Estimated by a model fitted to DFT

1. bixbyite Y2O3, P_O–N_O complex: ML-HSE (remark: shallow levels aren't counted) charge-state transition level (6+/4+) under the CBM 4.58 eV
2. diamond (C), Cl_i–Al_C complex: surrogate HSE complex binding energy for (Al_C-Cl_i)′′ formed from Al_C′ + Cl_i′ (energy cost of separating the pair) 0.34 eV
3. h-BN, Li_i–F_i complex: ML-estimated HSE complex binding energy for neutral defects (energy cost of separating the pair) 5.92 eV
4. HfO2 [Pca21], In_Hf–Cu_Hf complex: surrogate HSE (remark: shallow levels aren't counted) charge-state transition level (3-/4-) referenced to the VBM 3.08 eV
5. ZnO [P63mc], interstitial N (N_i) diffusion, wurtzite, charge state 0: estimated r²SCAN migration barrier 1.67 eV
6. α-Al2O3 [R-3c], Sb_Al–La_Al complex: ML-predicted HSE complex binding energy for (La_Al-Sb_Al)^{•••} formed from La_Al^{•} + Sb_Al^{••} (energy cost of separating the pair) -0.32 eV
7. ZnSe [F-43m], interstitial C (C_i) diffusion, zinc-blende, charge state 0: surrogate r²SCAN migration barrier 0.97 eV
8. zinc-blende GaSb [F-43m], C on Ga's site next to Ga on Sb's site: ML-predicted HSE complex binding energy for neutral defects (energy cost of separating the pair) 1.44 eV
9. beta-Si3N4, O_i–Re_Si complex: estimated HSE (remark: shallow levels aren't counted) charge-state transition level (1-/2-) referenced to the VBM 4.3 eV
10. ZrHfO4 [Pc], Fe_Zr–Cd_Hf complex, alloy with ordered site occupancy: estimated HSE complex binding energy for (Cd_Hf-Fe_Zr)′′ formed from Cd_Hf′ + Fe_Zr′ (energy cost of separating the pair) 0.36 eV
11. wurtzite AlN, Nb_Al–B_Al complex: surrogate HSE (remark: shallow levels aren't counted) charge-state transition level (2+/1+) referenced to the VBM 3 eV
12. Si-I, N_i–Cu_i complex: ML-HSE complex binding energy for neutral defects (energy cost of separating the pair) 1.65 eV
13. wurtzite GaN, F_i–Y_Ga complex: estimated HSE (remark: shallow levels aren't counted) charge-state transition level (0/1-) referenced to the VBM 0.63 eV
14. 4H-SiC, N_i–Mo_Si complex: ML-estimated HSE complex binding energy for (Mo_Si-N_i)^{•} formed from Mo_Si^{•} + N_i^{×} (energy cost of separating the pair) 1.38 eV
15. LiTaO3 [R3c], S migration by the interstitial mechanism, rhombohedral, charge 0: ML-r²SCAN migration barrier 0.72 eV
16. sphalerite (ZnS), H_i–W_Zn complex: ML-HSE complex binding energy for (W_Zn-H_i)^{×} formed from W_Zn^{•} + H_i′ (energy cost of separating the pair) 1.41 eV
17. rutile SnO2 [P42/mnm], Zn_Sn–Na_Sn complex: ML-estimated HSE complex binding energy for (Na_Sn-Zn_Sn)^{×} formed from Na_Sn^{×} + Zn_Sn^{×} (energy cost of separating the pair) 1.76 eV
18. CuAu-I ordered GaInAs2, W_Ga–Al_Ga complex, alloy with ordered site occupancy: ML-predicted HSE complex binding energy for (Al_Ga-W_Ga)^{•} formed from Al_Ga^{×} + W_Ga^{•} (energy cost of separating the pair) -0.02 eV
19. cubic In2O3, vanadium interstitial paired with a Ti-on-In substitution: ML-predicted HSE complex binding energy for neutral defects (energy cost of separating the pair) -0.11 eV
20. HfSiO4 [I41/amd], H_i–Ge_Si complex: estimated HSE complex binding energy for neutral defects (energy cost of separating the pair) 0.69 eV
21. TiO2 [P42/mnm], interstitial Fe (Fe_i) diffusion, rutile, charge state +2: ML-estimated r²SCAN migration barrier 1.62 eV
22. NiSi [Pnma], migration of the Pd_Si–V_Si pair, orthorhombic: ML-predicted r²SCAN migration barrier 1.74 eV
23. CaF2 [Fm-3m], B on Ca's site next to Si on F's site: estimated HSE (remark: shallow levels aren't counted) charge-state transition level (2+/1+) referenced to the VBM 4.44 eV
24. Ge-I, Zn_Ge–Ga_Ge complex: ML-predicted HSE complex binding energy for (Ga_Ge-Zn_Ge)′′′ formed from Ga_Ge′ + Zn_Ge′′ (energy cost of separating the pair) -0.88 eV
25. Cu2O [Pn-3m], interstitial S (S_i) diffusion, cuprite, charge state 0: ML-estimated HSE migration barrier 0.62 eV
26. A-type La2O3, V_La–Se_O complex: ML-predicted HSE (remark: shallow levels aren't counted) charge-state transition level (5+/3+) referenced to the VBM 0.9 eV
27. cubic BAs, Li_i–V_As complex: surrogate HSE (remark: shallow levels aren't counted) charge-state transition level (2+/1+) under the CBM 1.65 eV
28. zinc-blende GaP [F-43m], Sn_Ga–F_P complex: surrogate HSE (remark: shallow levels aren't counted) charge-state transition level (1+/1-) under the CBM 0.71 eV
29. ZnGaInO4 [P2/m], Y_Zn–Y_Zn complex, alloy with ordered site occupancy: ML-HSE complex binding energy for Fermi energy at mid-gap (energy cost of separating the pair) -0.22 eV
30. TiSrO3 [I4/mcm], migration of the Se_O–V_O pair, tetragonal, charge state +2: ML-estimated r²SCAN migration barrier 1.18 eV
31. SiO2 [P3221], Br migration by the interstitial mechanism, α-quartz, charge +1: ML-predicted HSE migration barrier 0.44 eV
32. α-quartz GeO2 [P3121], Fe_i–F_O complex: ML-estimated HSE (remark: shallow levels aren't counted) charge-state transition level (0/1-) under the CBM 0.53 eV